Estimates, from a fitted model

# ML-estimated band-gap energy [eV]; ML-estimated compression modulus [GPa]; ML-estimated shear modulus G [gigapascals]; ML-estimated ΔH_f [eV/atom]
Sm2HfSO4, 3.38 130 68 -3.61
Cu₂Sb₂S₃O₂, 1.25 50 25.8 -0.63
BeAs₂ (beryllium arsenide), 1.22 71 49.1 -0.25
Ca₃MoO₆ (calcium molybdenum oxide), 2.94 120 60 -2.94
Sb₂S₁.₀₈Se₁.₉₂, 1.28 31 15.8 -0.27
Mn₀.₇Ca₀.₃O (manganese calcium oxide), 3.86 130 66 -2.39
CuC₅O₂N₃F₅Cr, 2.78 16 9.8 -0.98
In₂SeTe₂, 1.12 27 12.6 -0.49
SrSm2Te4, 1.43 40 20.4 -1.72
Cu₀.₀₂₈₅Ag₀.₀₀₁₅As₁.₉₄Te₂.₉₄, 0.68 32 18.5 -0.05
AgAlB₁₄ (silver aluminum boride) (Imma, No. 74), 1.81 190 169 -0.09
GeS0.4Se0.6, 1.33 38 21.1 -0.32
YCo₂PH₂O₇, 3.52 100 45.6 -2.19
Cs₃Li₂Cd₃Cl₁₁ (cesium lithium cadmium chloride), 5.04 22 9.7 -1.86
Li₂Ga₂SiSe₆, 3.11 35 18.8 -0.94
Ca₄IrS₆ (calcium iridium sulfide), 1.59 65 29.0 -1.75
Ba₂Se₄As₂O₁₉, 4.49 43 25.7 -1.45
Ca₂.₇Sr₀.₃Si₂H₄O₉, 6.83 76 38.8 -2.65
RbIn₄.₇Ga₀.₃S₆ (rubidium indium gallium sulfide), 2.28 30 15.8 -0.83
CoS₃ (cobalt sulfide), 1.22 90 72 -0.44
W₀.₉₉₅Ni₀.₀₀₅Se₂ (tungsten nickel selenide), 1.53 51 37.1 -0.64
Ca₃Ge₆Bi₂O₁₈, 3.76 90 39.1 -2.13
KGeAgS₃, 2.55 26 12.1 -0.71
In₀.₁₁Al₀.₈₉N (indium aluminum nitride), 4.88 190 114 -1.45
Cs₃Sb₀.₀₃V₁.₉₇AsSe₁₁ (Cc, No. 9), 1.16 16 7.8 -0.75
PSI, 2.31 13 8.7 -0.18
Al₂SiAg₂Se₆ (Cc, No. 9), 2.68 42 18.4 -0.71
CBrO, 4.17 9 5.7 -0.46
BaCr₂Te₄ (barium chromium telluride), 0.42 42 21.4 -0.84
BiSbTe₂S (R3m, No. 160), 0.22 41 18.4 -0.20
K0.2Rb0.8F, 9.94 29 13.7 -2.89
YSn₀.₉Pt₀.₁F₇ (yttrium tin platinum fluoride), 4.68 41 26.1 -3.33